# ML estimates for real and hypothetical materials (not first-principles results)

When the (111) surface of ZnFeSi2O6 (C2/c) (from the bulk band edges) is calculated with ML-r2SCAN+U, the E_vac − E_VBM is 5.2 eV.

We ran ML-DFT-HSE06 on the (11-20) face of SeO3 (#167) (from the bulk band edges) and found that its E_vac − E_VBM is 10.8 eV.

We ran ML-DFT-r2SCAN on the (101) surface of NaGdCl4 (I41/a) (from the bulk band edges) and found that its E_vac − E_VBM is 7.8 eV.

When the (110) face of Zn2MnO4 (#95) (from the bulk band edges) is calculated with ML-DFT-HSE06, the E_vac − E_VBM is 7.1 eV.

We ran ML-r2SCAN+rVV10 on the (001) face of Sb4(P2Se6)3 (#2) (from the bulk band edges) and found that its E_vac − E_VBM is 5.8 eV.

We ran ML-r2SCAN+rVV10 on the (010) face of Ba2MgSb2 (#72) (from the bulk band edges) and found that its E_vac − E_VBM is 3.2 eV.

We ran ML-DFT-HSE06 on the (221) face of CuMg30NiO32 (#123) (from the bulk band edges) and found that its E_vac − E_VBM is 5.3 eV.

We ran ML-DFT-r2SCAN on the (110) face of BeNiGe2O6 (#15) (from the bulk band edges) and found that its E_vac − E_VBM is 7.5 eV.